Estimates for ideal, clean interfaces

{"formula": "Pm-3m Rb3AuO(110) on F-43m GaP(110)", "xc": "ML-estimated r2SCAN+rVV10", "interface separation energy [J m-2]": 0.46}
{"formula": "I4/mmm TiAl3(112) on Fddd TiSi2(010)", "xc": "ML-estimated r2SCAN+rVV10", "interface separation energy [J m-2]": 2.84}
{"formula": "CrB-type TaB(111)/orthorhombic GaO2H(100)", "xc": "ML-estimated r2SCAN+rVV10", "remark": "this method failed a lab check: work of separation", "interface separation energy [J m-2]": 1.39}
{"formula": "L21 Co2MnAl(110)/cubic ZnSe(110)", "xc": "ML-estimated r2SCAN+rVV10", "remark": "this method failed a lab check: work of separation", "interface separation energy [J m-2]": 1.5}
{"formula": "tetragonal TiAl(101)/L12 NbIr3(111)", "xc": "ML-estimated r2SCAN+rVV10", "interface separation energy [J m-2]": 5.46}
{"formula": "P4/mmm MnPt(110) on Pm-3m RbCaF3(110)", "xc": "ML-estimated r2SCAN+rVV10", "remark": "this method failed a lab check: work of separation", "interface separation energy [J m-2]": 0.85}
{"formula": "NiAl(110)/Al-ended AlB2(0001) (aluminium diboride structure)", "xc": "ML-estimated r2SCAN+rVV10", "remark": "this method has passed no lab check, and failed one on pairs that react", "work of interfacial separation per unit area [J m-2]": 2.87}
{"formula": "β-Ta2N(10-10)/cubic BeSe(100)", "xc": "ML-estimated r2SCAN+rVV10", "remark": "this method failed a lab check: work of separation", "interface separation energy [J m-2]": 2.71}
{"formula": "Pm-3n Mo3Ge(100) on Pm-3n Mo3Si(100)", "xc": "ML-estimated r2SCAN+rVV10", "interface separation energy [J m-2]": 5.14}
{"formula": "orthorhombic Zr3AlN(001)/hcp Er(10-10)", "xc": "ML-estimated r2SCAN+rVV10", "interface separation energy [J m-2]": 2.7}
{"formula": "Cu(111)/ZrO2(210) (polar orthorhombic hafnia structure)", "xc": "ML-estimated r2SCAN+rVV10", "remark": "this method failed a lab check: a work of adhesion's change between two substrates", "work of interfacial separation per unit area [J m-2]": 1.12}
{"formula": "cubic Ge(110)/monoclinic LaTaO4(001)", "xc": "ML-estimated r2SCAN+rVV10", "interface separation energy [J m-2]": 0.73}
{"formula": "Ir(111)/NbN(110) (rock salt structure)", "xc": "ML-estimated r2SCAN+rVV10", "remark": "this method has passed no lab check, and failed one on pairs that react", "work of interfacial separation per unit area [J m-2]": 4.1}
{"formula": "C2/m CoGe(001) on Fd-3m HfMo2(100)", "xc": "ML-estimated r2SCAN+rVV10", "interface separation energy [J m-2]": 4.91}
{"formula": "cubic LaH2(110)/monoclinic Ta2Te3(20-1)", "xc": "ML-estimated r2SCAN+rVV10", "interface separation energy [J m-2]": 1.09}
{"formula": "tetragonal ZrAl3(001)/tetragonal WSi2(001)", "xc": "ML-estimated r2SCAN+rVV10", "interface separation energy [J m-2]": 3.06}